Estimated by a model fitted to DFT

crystal & space group & case & theory & result \\
\hline
wurtzite AlN & - & As on N's site next to Zn on Al's site & ML-predicted HSE06 & association energy for As_N(+3) + Zn_Al(0) → As_N–Zn_Al(+3) 2.44 eV \\
diamond-cubic Ge & Fd-3m & Te substituting for Ge beside As on the Ge site & estimated HSE06 & binding energy (Fermi level at the conduction band's bottom) 0.29 eV \\
4H-SiC & - & first-neighbour pair formed by the C interstitial and a single Au atom replacing Si & ML-estimated HSE06 & neutral-state association energy 3.58 eV \\
monoclinic ZrO2 & - & N at a site normally held by O in the first coordination shell of Be occupying one Zr site & estimated HSE06 & binding energy, neutral complex from neutral partners 3.33 eV \\
polar orthorhombic HfO2 & - & As substituting for Hf next to a C atom at an interstitial site & estimated HSE06 & complex binding energy, As_Hf(-1) + C_i(-2) → As_Hf–C_i(-3) 1.19 eV \\
θ-Al2O3 & - & S_O-Sr_Al pair & ML-estimated HSE06 & complex binding energy for total charge +1 2.29 eV \\
HfZrO4 & Pc & one Be atom in an interstitial position and Sr substituting for Hf side by side, an ordered alloy & surrogate HSE06 & reaction energy gain for Sr_Hf(0) + Be_i(+2) → Sr_Hf–Be_i(+2) 0.34 eV \\
2H-WS2 & P63/mmc & Mg_W-V_S complex & estimated HSE06 & pair binding energy at total charge 0 1.5 eV \\
fluorite CaF2 & - & Sn_Ca-V_F complex & estimated HSE06 & energy lowering upon pairing, Sn_Ca(0) + v_F(0) → Sn_Ca–v_F(0) 1.12 eV \\
zinc-blende SiGe & F-43m & C on Ge's site next to Se on Si's site, an ordered alloy & ML-predicted HSE06 & E_B (neutral) 0.66 eV \\
bulk 2H-MoS2 & - & B on Mo's site next to Ta on Mo's site & ML-HSE06 & binding energy evaluated at mid-gap -0.35 eV \\
rhombohedral perovskite LaAlO3 & - & single Li atom replacing Al and the Cr_i defect side by side & ML-HSE06 & complex binding energy with E_F at the valence band's top 0.53 eV \\
diamond & - & Mg on C's site next to interstitial N & ML-HSE06 & binding energy of the neutral pair 4.26 eV \\
2H-WSe2 & P63/mmc & P at a Se site paired with interstitial Ni & estimated HSE06 & energy lowering upon pairing, P_Se(-1) + Ni_i(+1) → P_Se–Ni_i(0) 0.64 eV \\
InGaZnO4 & P2/m & Si on O's site next to interstitial H, an ordered alloy & ML-HSE06 & binding energy of the pair in charge state +1 0.64 eV \\
beta-Si3N4 & P63/m & Zr_Si-Be_i pair & ML-HSE06 & pair binding energy for a Fermi level at mid-gap 0.49 eV \\
β-Ga2O3 & - & sulfur replacing an oxygen atom paired with selenium on the oxygen site & ML-estimated HSE06 & binding energy of the pair in charge state +2 0.79 eV \\
α-quartz SiO2 & - & oxygen atom at an interstitial site beside iodine at an oxygen site & ML-HSE06 & fixed-charge binding energy for I_O(+2) + O_i(+1) → I_O–O_i(+3) 1.34 eV \\
fluorite CeO2 & - & Ga at a site normally held by O and one O atom in place of a host Ce atom on neighbouring sites & ML-estimated HSE06 & binding energy of the -2 complex 3.33 eV \\
bixbyite In2O3 & Ia-3 & Mo_In substitutional defect adjacent to Al on the In sublattice & ML-HSE06 & binding energy (positive if they attract) (between neutral defects) 0.01 eV \\
wurtzite BeO & P63mc & complex of Hf at a site normally held by Be and interstitial Li at nearest-neighbour separation & ML-predicted HSE06 & energy released by the reaction Hf_Be(+2) + Li_i(+1) → Hf_Be–Li_i(+3) -1.32 eV \\
wurtzite ZnO & - & vacant Zn site and As occupying one O site side by side & surrogate HSE06 & neutral complex dissociation energy 3.83 eV \\
c-Si & - & Ag on Si's site next to interstitial F & ML-predicted HSE06 & binding energy evaluated at the valence band's top 0.6 eV \\
orthorhombic Si2N2O & - & empty N lattice site adjacent to N substituting for O & estimated HSE06 & energy gain upon N_O(+1) + v_N(+1) → N_O–v_N(+2) 1.11 eV \\
zinc-blende GaAs & - & first-neighbour pair formed by In on the Ga sublattice and the C-on-Ga substitution & ML-HSE06 & binding energy for E_F pinned at mid-gap 0.15 eV \\
wurtzite GaN & - & Mg_Ga-Re_Ga complex & ML-estimated HSE06 & stabilization energy of the pair in Mg_Ga(-1) + Re_Ga(+1) → Mg_Ga–Re_Ga(0) 0.62 eV \\
zinc-blende ZnSe & - & fluorine atom occupying a selenium site next to substitutional tellurium on the selenium sublattice & ML-estimated HSE06 & binding energy of the pair in charge state -1 0.48 eV \\
rock-salt MgO & - & As_O-Cr_i complex & ML-HSE06 & neutral binding energy 3.17 eV \\
rutile GeO2 & - & nearest-neighbor pair of substitutional Ca on the Ge sublattice and Ag on the Ge site & surrogate HSE06 & binding energy (positive if they attract) (Ag_Ge(+1) + Ca_Ge(0) → Ag_Ge–Ca_Ge(+1)) 1.42 eV \\
zinc-blende GaSb & F-43m & first-neighbour pair formed by Ba at a site normally held by Ga and Mg at a site normally held by Ga & ML-HSE06 & binding energy for all-neutral constituents 0.12 eV \\
rutile SnO2 & - & Ba on Sn's site next to Cu on Sn's site & ML-HSE06 & binding energy (positive if they attract) (Ba_Sn(-1) + Cu_Sn(-1) → Ba_Sn–Cu_Sn(-2)) 1.13 eV \\